formula, functional, remark, mass per unit volume [g/cm³]
amorphous Ni67Zr22B11 oxynitride with 50% N, ML-r²SCAN+rVV10, a learned potential made the glass, 5.40
amorphous As40Nb17Se43, ML-r²SCAN+rVV10, a learned potential made the glass, 4.76
amorphous In66Ga26Ge8 oxide, ML-r²SCAN+rVV10, a learned potential made the glass, 6.32
amorphous Si60Mg32Hf8 oxynitride with 6% N, ML-r²SCAN+rVV10, a learned potential made the glass, 3.27
a-Ca9Se44Te47, ML-r²SCAN+rVV10, a learned potential made the glass, 5.06
amorphous Sn52Si23Se25, ML-r²SCAN+rVV10, a learned potential made the glass, 5.07
amorphous 28.2In2O3-39.7SiO2-32.1ZnO (mol%), ML-r²SCAN+rVV10, a learned potential made the glass, 5.14
amorphous 71.8SiO2-28.2La2O3 (mol%), ML-r²SCAN+rVV10, a learned potential made the glass, 4.40